Estimated by a model fitted to DFT

formula, space group, case, functional, remark, result
cubic gallium arsenide, -, complex formed by gallium on the arsenic site and a substitutional fluorine impurity at the arsenic site, ML-predicted HSE06 hybrid DFT, shallow levels aren't counted, transition level above valence band (+1/0) 0.24 eV
3C-silicon carbide, F-43m, complex formed by a substitutional palladium impurity at the silicon site and a substitutional phosphorus impurity at the carbon site, estimated HSE06 hybrid DFT, shallow levels aren't counted, transition level above valence band (+1/0) 0.47 eV
monoclinic hafnium oxide, -, complex formed by a substitutional silicon impurity at the hafnium site and a substitutional phosphorus impurity at the hafnium site, ML-estimated HSE06 hybrid DFT, shallow levels aren't counted, transition level above valence band (-3/-4) 5.37 eV
hafnon (hafnium silicate), -, complex formed by a substitutional rhenium impurity at the silicon site and a substitutional nickel impurity at the hafnium site, estimated HSE06 hybrid DFT, shallow levels aren't counted, transition level above valence band (+2/+1) 0.81 eV
wurtzite AlN, P63mc, Be on Al's site next to Cl on N's site, surrogate HSE06 hybrid DFT, shallow levels aren't counted, transition level above valence band (+1/-1) 5.32 eV
Si2N2O, Cmc21, Cl on O's site next to interstitial H, ML-estimated HSE06 hybrid DFT, shallow levels aren't counted, transition level above valence band (+2/0) 2.65 eV
alpha-gallium nitride, -, complex formed by an interstitial chlorine atom and a substitutional boron impurity at the gallium site, estimated HSE06 hybrid DFT, shallow levels aren't counted, transition level above valence band (0/-1) 2.85 eV
quartz (silica), P3_221, complex formed by an interstitial nitrogen atom and a substitutional phosphorus impurity at the silicon site, estimated HSE06 hybrid DFT, shallow levels aren't counted, transition level above valence band (0/-2) 6.94 eV
α-Al2O3, R-3c, Ca on Al's site next to Ni on Al's site, ML-HSE06 hybrid DFT, shallow levels aren't counted, transition level above valence band (-1/-2) 2.76 eV
diamond cubic Si, Fd-3m, interstitial F next to interstitial Ni, ML-predicted HSE06 hybrid DFT, shallow levels aren't counted, transition level above valence band (+1/-1) 0.73 eV
h-boron nitride, P6_3/mmc, complex formed by a substitutional tin impurity at the boron site and boron on the nitrogen site, surrogate HSE06 hybrid DFT, shallow levels aren't counted, transition level above valence band (-1/-3) 5.45 eV
hexagonal La2O3, P-3m1, Se on O's site next to Ta on La's site, ML-HSE06 hybrid DFT, shallow levels aren't counted, transition level above valence band (+6/+4) 0.75 eV
zinc-blende aluminum arsenide, -, complex formed by an interstitial vanadium atom and an interstitial hydrogen atom, surrogate HSE06 hybrid DFT, shallow levels aren't counted, transition level above valence band (+1/0) 1.08 eV
2H-molybdenum disulfide, P6_3/mmc, complex formed by a substitutional selenium impurity at the sulfur site and a substitutional potassium impurity at the molybdenum site, estimated HSE06 hybrid DFT, shallow levels aren't counted, transition level above valence band (-2/-3) 1.14 eV
c-indium oxide, -, complex formed by a substitutional sulfur impurity at the oxygen site and a substitutional sulfur impurity at the oxygen site, ML-HSE06 hybrid DFT, shallow levels aren't counted, transition level above valence band (+4/+2) 0.92 eV
anatase (titanium dioxide), -, complex formed by a substitutional lanthanum impurity at the titanium site and a substitutional beryllium impurity at the titanium site, ML-HSE06 hybrid DFT, shallow levels aren't counted, transition level above valence band (0/-1) 1.18 eV
ZB indium phosphide, -, complex formed by a substitutional fluorine impurity at the phosphorus site and a substitutional arsenic impurity at the indium site, ML-predicted HSE06 hybrid DFT, shallow levels aren't counted, transition level above valence band (+1/0) 1.01 eV
alpha-calcium fluoride, -, complex formed by an interstitial hydrogen atom and a substitutional scandium impurity at the calcium site, ML-estimated HSE06 hybrid DFT, shallow levels aren't counted, transition level above valence band (+2/0) 5.18 eV
IGZO, P2/m, "complex formed by a substitutional sulfur impurity at the oxygen site and a substitutional lithium impurity at the zinc site, ordered alloy", ML-HSE06 hybrid DFT, shallow levels aren't counted, transition level above valence band (+3/+1) 1.16 eV
β-Ga2O3, C2/m, Ag on Ga's site next to Hf on Ga's site, ML-estimated HSE06 hybrid DFT, shallow levels aren't counted, transition level above valence band (+2/+1) 0.3 eV
C, Fd-3m, interstitial N next to interstitial N, ML-HSE06 hybrid DFT, shallow levels aren't counted, transition level above valence band (0/-2) 4.82 eV
2H-tungsten diselenide, -, complex formed by a substitutional silicon impurity at the tungsten site and a substitutional sodium impurity at the tungsten site, ML-HSE06 hybrid DFT, shallow levels aren't counted, transition level above valence band (-1/-2) 0.79 eV
wurtzite beryllium oxide, -, complex formed by an interstitial copper atom and a substitutional nitrogen impurity at the oxygen site, ML-estimated HSE06 hybrid DFT, shallow levels aren't counted, transition level above valence band (0/-2) 8.33 eV
monoclinic zirconia, -, complex formed by an interstitial sodium atom and a substitutional zinc impurity at the zirconium site, surrogate HSE06 hybrid DFT, shallow levels aren't counted, transition level above valence band (0/-1) 1 eV
cubic yttrium oxide, -, complex formed by a substitutional zirconium impurity at the yttrium site and a substitutional titanium impurity at the yttrium site, surrogate HSE06 hybrid DFT, shallow levels aren't counted, transition level above valence band (+1/0) 4.7 eV
zinc-blende GaP, F-43m, F on P's site next to Re on Ga's site, ML-predicted HSE06 hybrid DFT, shallow levels aren't counted, transition level above valence band (+2/+1) 0.79 eV
rutile tin dioxide, P4_2/mnm, complex formed by an interstitial nickel atom and a substitutional nitrogen impurity at the oxygen site, ML-estimated HSE06 hybrid DFT, shallow levels aren't counted, transition level above valence band (+5/+3) 0.04 eV
zinc-blende ZnSe, F-43m, complex formed by an interstitial nitrogen atom and a substitutional phosphorus impurity at the selenium site, ML-predicted HSE06 hybrid DFT, shallow levels aren't counted, transition level above valence band (0/-1) 1.41 eV
tetragonal strontium titanate, I4/mcm, complex formed by an interstitial vanadium atom and a substitutional aluminum impurity at the titanium site, surrogate HSE06 hybrid DFT, shallow levels aren't counted, transition level above valence band (+2/+1) 2.03 eV
cubic ceria, -, complex formed by an interstitial fluorine atom and a substitutional tantalum impurity at the cerium site, surrogate HSE06 hybrid DFT, shallow levels aren't counted, transition level above valence band (+2/+1) 0.53 eV
CuAu-I ordered InGaAs2, P-4m2, "complex formed by a substitutional magnesium impurity at the gallium site and a substitutional cadmium impurity at the indium site, ordered alloy", surrogate HSE06 hybrid DFT, shallow levels aren't counted, transition level above valence band (-1/-2) 0.25 eV
magnesium oxide, Fm-3m, complex formed by an interstitial iron atom and an interstitial fluorine atom, surrogate HSE06 hybrid DFT, shallow levels aren't counted, transition level above valence band (+2/+1) 1.88 eV